Estimated by a model fitted to DFT

Task: estimate the surrogate r2SCAN+rVV10 result for the P4₂/mnm RuO₂(100)/Fm3̄m PbTe(100) interface (remark: this method failed a lab check: work of separation).
Answer: work of interfacial separation 0.74 J/m2

Task: estimate the surrogate r2SCAN+rVV10 result for the P6₃/mmc La(0001)/F4̄3m ZnS(100) interface (remark: this method failed a lab check: work of separation).
Answer: work of interfacial separation 2.34 J/m2

Q: What does surrogate r2SCAN+rVV10 give for the P3̄1c Ti₆O(101̄0)/R3̄m MgCN₂(011̄2) interface (remark: this method failed a lab check: work of separation)?
A: The work of interfacial separation is 1.32 J/m2.

Task: estimate the surrogate r2SCAN+rVV10 result for the Fm3̄m Ir(100)/Pnnm Pd₂B(101) interface.
Answer: work of interfacial separation 4.59 J/m2

Task: estimate the surrogate r2SCAN+rVV10 result for the Pm3̄m ErMg(100)/Fm3̄m LiF(100) interface (remark: this method failed a lab check: work of separation).
Answer: work of interfacial separation 0.53 J/m2

Task: estimate the surrogate r2SCAN+rVV10 result for the Fm3̄m LaH₂(111)/Pnma Pt₂Ge₃(001) interface.
Answer: work of interfacial separation 2 J/m2

Q: What does surrogate r2SCAN+rVV10 give for the P6₃/mmc ZrNi₃(101̄0)/Pm3̄m PdCu₃(100) interface?
A: The work of interfacial separation is 3.93 J/m2.

Task: estimate the surrogate r2SCAN+rVV10 result for the Im3̄m Ta(110)/F4̄3m GaN(100) interface (remark: this method failed a lab check: work of separation).
Answer: work of interfacial separation 5.38 J/m2

Task: estimate the surrogate r2SCAN+rVV10 result for the P4̄m2 Ga₂AsP(100) [zincblende (110)]/F4̄3m CdTe(110) interface.
Answer: work of interfacial separation 0.4 J/m2

Task: estimate the surrogate r2SCAN+rVV10 result for Fm-3m YSe(100) on Pm-3m KMgF3(100) (remark: this method failed a lab check: work of separation).
Answer: work of interfacial separation 0.51 J/m2

Task: estimate the surrogate r2SCAN+rVV10 result for the P6₃/mmc Hf(0001)/I4/mmm VNi₃(101) interface.
Answer: work of interfacial separation 5.13 J/m2

Q: What does surrogate r2SCAN+rVV10 give for the I4/mmm MoSi₂(101)/R3̄m PtCoO₂(0001) interface?
A: The work of interfacial separation is 5.9 J/m2.